ML-DFT-r2SCAN gives a-SiO2/a-HfO2 (oxide layer: 75% Pb + 25% Nb) (remark: a learned potential made the glass; this method failed a lab check; the HfO2 is largely crystalline) a V_t shift of -0.73 V. ML-DFT-r2SCAN gives a-SiO2/a-HfO2 (oxide layer: 75% Pa + 25% Li) (remark: a learned potential made the glass; this method failed a lab check; the HfO2 is largely crystalline) a V_t shift of -0.41 V. ML-DFT-r2SCAN predicts that amorphous SiO2/HfO2 with an oxide layer of 75% Ba and 25% Cu (remark: a learned potential made the glass; this method failed a lab check; the HfO2 is largely crystalline) has a V_t shift of -1.28 V. ML-DFT-r2SCAN predicts that a-SiO2/a-HfO2 (oxide layer: 50% Ac + 50% Ce) (remark: a learned potential made the glass; this method failed a lab check; the HfO2 is largely crystalline) has a V_t shift of -0.54 V. ML-DFT-r2SCAN gives a-SiO2/a-HfO2 (oxide layer: 50% Dy + 50% Sn) (remark: a learned potential made the glass; this method failed a lab check; the HfO2 is largely crystalline) a V_t shift of -0.20 V. ML-DFT-r2SCAN predicts that an amorphous SiO2/HfO2 stack with a layer of thorium oxide at a cation areal density of 10.9×10¹⁴ cm⁻² (remark: a learned potential made the glass; this method failed a lab check; the HfO2 is largely crystalline) has a V_t shift of -0.41 V. ML-DFT-r2SCAN predicts that a-SiO2/a-HfO2 (oxide layer: 50% Mg + 50% Rb) (remark: a learned potential made the glass; this method failed a lab check; the HfO2 is largely crystalline) has a V_t shift of -1.28 V. ML-DFT-r2SCAN gives a-SiO2/a-HfO2 (oxide layer: 50% La + 50% W) (remark: a learned potential made the glass; this method failed a lab check; the HfO2 is largely crystalline) a V_t shift of -0.42 V. ML-DFT-r2SCAN predicts that amorphous SiO2/HfO2 with an oxide layer of 75% Dy and 25% Rb (remark: a learned potential made the glass; this method failed a lab check; the HfO2 is largely crystalline) has a V_t shift of -0.80 V. ML-DFT-r2SCAN predicts that amorphous SiO2/HfO2 with an oxide layer of 75% B and 25% Al (remark: a learned potential made the glass; this method failed a lab check; the HfO2 is largely crystalline) has a V_t shift of -0.11 V. ML-DFT-r2SCAN gives SiO2/HfO2 (amorphous, oxide dipole layer with Po/In = 50/50, Po + In dose: 10.9×10¹⁴ atoms/cm²) (remark: a learned potential made the glass; this method failed a lab check; the HfO2 is largely crystalline) a V_t shift of -0.59 V. ML-DFT-r2SCAN gives a-SiO2/a-HfO2 (oxide layer: 75% Sn + 25% Ti) (remark: a learned potential made the glass; this method failed a lab check; the HfO2 is largely crystalline) a V_t shift of -0.07 V. ML-DFT-r2SCAN gives a-SiO2/a-HfO2 (oxide layer: 75% W + 25% C) (remark: a learned potential made the glass; this method failed a lab check; the HfO2 is largely crystalline) a V_t shift of -0.27 V. ML-DFT-r2SCAN predicts that a-SiO2/a-HfO2 (oxide layer: 75% Y + 25% Dy) (remark: a learned potential made the glass; this method failed a lab check; the HfO2 is largely crystalline) has a V_t shift of -0.39 V. ML-DFT-r2SCAN gives a-SiO2/a-HfO2 (oxide layer: 75% Ce + 25% Te) (remark: a learned potential made the glass; this method failed a lab check; the HfO2 is largely crystalline) a V_t shift of -0.56 V. ML-DFT-r2SCAN gives a-SiO2/a-HfO2 (oxide layer: 75% P + 25% Al) (remark: a learned potential made the glass; this method failed a lab check; the HfO2 is largely crystalline) a V_t shift of -0.28 V. ML-DFT-r2SCAN predicts that a-SiO2/a-HfO2 (oxide layer: 75% Eu + 25% Ga) (remark: a learned potential made the glass; this method failed a lab check; the HfO2 is largely crystalline) has a V_t shift of -0.33 V. ML-DFT-r2SCAN gives a-SiO2/a-HfO2 (oxide layer: 75% Nb + 25% Gd) (remark: a learned potential made the glass; this method failed a lab check; the HfO2 is largely crystalline) a V_t shift of -0.19 V. ML-DFT-r2SCAN predicts that a-SiO2/a-HfO2 (oxide layer: 75% Li + 25% Yb) (remark: a learned potential made the glass; this method failed a lab check; the HfO2 is largely crystalline) has a V_t shift of -0.76 V. ML-DFT-r2SCAN gives a-SiO2/a-HfO2 (oxide layer: 75% Ag + 25% Bi) (remark: a learned potential made the glass; this method failed a lab check; the HfO2 is largely crystalline) a V_t shift of -0.91 V. ML-DFT-r2SCAN predicts that a-SiO2/a-HfO2 (oxide layer: 75% La + 25% Al) (remark: a learned potential made the glass; this method failed a lab check; the HfO2 is largely crystalline) has a V_t shift of -0.51 V. ML-DFT-r2SCAN gives a-SiO2/a-HfO2 (oxide layer: 50% Te + 50% V) (remark: a learned potential made the glass; this method failed a lab check; the HfO2 is largely crystalline) a V_t shift of -0.66 V. ML-DFT-r2SCAN predicts that a-SiO2/a-HfO2 (oxide layer: 75% Nd + 25% Hg) (remark: a learned potential made the glass; this method failed a lab check; the HfO2 is largely crystalline) has a V_t shift of -0.76 V. ML-DFT-r2SCAN gives amorphous SiO2/HfO2 with an oxide layer of 75% C and 25% Al (remark: a learned potential made the glass; this method failed a lab check; the HfO2 is largely crystalline) a V_t shift of -0.36 V.